Machine-learning estimates, not calculations

crystal & functional & remark & work per unit area to separate the interface into two free surfaces [J/m2] \\
\hline
R-3m RbLaS2(10-11) on R-3c AlF3(11-20) & ML-predicted r2SCAN+rVV10 & - & 0.9 \\
P4/mbm V₃B₂(100)/Fdd2 Sr₃P₄(110) stack & ML-predicted r2SCAN+rVV10 & this method failed a lab check: work of separation & 2.8 \\
Im3̄m Li(110)/Pnnm RuAs₂(101) stack & ML-predicted r2SCAN+rVV10 & this method failed a lab check: work of separation & 2.3 \\
R-3m RbHoS2(0001) on Fd-3m CoAl2O4(100) & ML-predicted r2SCAN+rVV10 & - & 0.5 \\
Fm3̄m NaI(110)/Pnnm CaBr₂(100) stack & ML-predicted r2SCAN+rVV10 & - & 0.4 \\
Fm3̄m Ag(110)/Pnma CaSnO₃(001) stack & ML-predicted r2SCAN+rVV10 & this method failed a lab check: work of separation & 1.1 \\
P6₃/mmc Hf(101̄0)/Pmn2₁ AgCu₂PS₄(110) stack & ML-predicted r2SCAN+rVV10 & this method failed a lab check: work of separation & 2.8 \\
Pnma TiB(210)/P3̄m1 BaMg₂P₂(101̄1) stack & ML-predicted r2SCAN+rVV10 & this method failed a lab check: work of separation & 1.5 \\
Cmcm CaAg(010)/Fm3̄m Li₂S(110) stack & ML-predicted r2SCAN+rVV10 & this method failed a lab check: work of separation & 0.8 \\
P6₃/mmc Pm(0001)/Pm3̄m ThRh₃(111) stack & ML-predicted r2SCAN+rVV10 & - & 3.3 \\
P4/mmm MnPt(101)/R3̄c Ti₂O₃(112̄0) stack & ML-predicted r2SCAN+rVV10 & - & 2.3 \\
Pm3̄m TiIr₃(100)/C2/m Hf₂Te(100) stack & ML-predicted r2SCAN+rVV10 & - & 3.8 \\